formula, method, remark, elastic modulus [GPa]
a-Se8Te55Zr37, ML-r2SCAN+rVV10, a learned potential made the glass, 38.7
C13Co74Hf13 amorphous alloy, ML-r²SCAN, a learned potential made the glass; the modulus is about 15% above a fully relaxed glass's, 156
a-Nb0.55Y0.32B0.13O2.05, ML-r2SCAN+rVV10, a learned potential made the glass, 85
amorphous Ge38Se50Te12, ML-r2SCAN+rVV10, a learned potential made the glass, 20.9
a-Zr0.86Ti0.09Hf0.05O2, ML-r2SCAN+rVV10, a learned potential made the glass, 140
a-Si0.74Zr0.26OxNy (N/(N+O) = 0.49), ML-r2SCAN+rVV10, a learned potential made the glass, 144
amorphous Sn62Mg22Si16 oxide, ML-r2SCAN+rVV10, a learned potential made the glass, 117
amorphous Ge32As21Sb12Te35, ML-r2SCAN+rVV10, a learned potential made the glass, 29.7